Neural-network predictions for real and hypothetical materials:

With ML-PBEsol, we obtain for rhombohedral MnV7B2C4 (space group R-3m) a predicted E_gap of 0.00 eV.
With ML-r2SCAN, we obtain for Ti2Be12NbGa2Cu (space group P4/mbm) a predicted E_gap of 0.00 eV.